Machine-learning estimates for real and hypothetical materials (not simulated directly).

1. B6Br8CuH4O4 in P-1: ML-r2SCAN+rVV10 average acoustic velocity 1.68 km s⁻¹
2. Ac$_{3}$CuGa$_{2}$ in Pnma: ML-DFT-r2SCAN volume-normalized absorption cross section of a small nanosphere in water (400–700 nm) 17.9 μm²/μm³
3. KCu$_{2}$OsBr$_{8}$ in P$\bar{1}$: ML-r2SCAN+rVV10 shifted to the HSE06 gap double refraction at long wavelengths 0.95
4. Sr$_{2}$Pd$_{3}$PtZn$_{4}$ in P$\bar{6}$m2: ML-DFT-r2SCAN localized surface plasmon resonance quality factor −ε$_{1}$/ε$_{2}$ at 633 nm 0.69
5. Sc$_{3}$AuC in C2/c: ML-DFT-r2SCAN maximum plasma frequency 2.29 eV
6. Ti5GaSb3 in Pnma: ML-DFT-r2SCAN modulus of elasticity in tension 164 GPa
7. Cu$_{2}$ZnAl in P3m1: ML-DFT-r2SCAN imaginary permittivity ε″ at 633 nm 21.2
8. LuNi$_{3}$Cu$_{2}$ in R3m: ML-DFT-r2SCAN elastic stiffness constant C$_{12}$ 111 GPa
9. MgZr$_{2}$MoC$_{4}$ in I$\bar{4}$m2: ML-DFT-PBEsol average volume per atom 11.7 Å^3/atom
10. Cu2ZnB2O6 in No. 14: ML-DFT-r2SCAN minimum lattice thermal conductivity κ$_{min}$ 1.31 W/m·K
11. La$_{2}$Hf$_{15}$TePdO$_{34}$ in P$\bar{3}$m1: ML-DFT-r2SCAN effective mass of holes in the c direction 11.1 m0
12. Nb$_{2}$W$_{5}$Pt in Pbam: ML-DFT-r2SCAN volume-normalized absorption cross section of a small nanosphere in water (700–1350 nm) 3.39 μm²/μm³
13. Mn$_{4}$SbAlC$_{2}$ in P$\bar{6}$m2: ML-DFT-r2SCAN lowest bulk plasmon energy 14.6 eV
14. Th$_{2}$Fe$_{17}$C in C2/m: ML-DFT-r2SCAN DOS at E$_{F}$ 0.579 per eV per atom
15. Ca$_{3}$Lu$_{4}$O$_{9}$ in R3: ML-DFT-r2SCAN total intensity of the IR-active modes 12601 km/mol
16. LaSb$_{3}$ in Pm$\bar{3}$m: ML-DFT-r2SCAN density of states at the Fermi level with spin-orbit coupling 0.601 per eV per atom